crystal, method, remark, ideal work of separation [J m-2]
Al2O3 (11−20) (corundum structure)–CuAu (101) interface, ML-r²SCAN+rVV10, this method failed a lab check, 1.0
GaN (11−20) (wurtzite type)–Mo (110) interface, ML-r²SCAN+rVV10, this method failed a lab check, 2.9
Sc2Si2O7 (110) (thortveitite type)–Ir (001) interface, ML-r²SCAN+rVV10, this method failed a lab check, 1.3
Al-ended AlB2 (0001) (aluminium diboride type)–Ag (111) interface, ML-r²SCAN+rVV10, this method failed a lab check, 2.2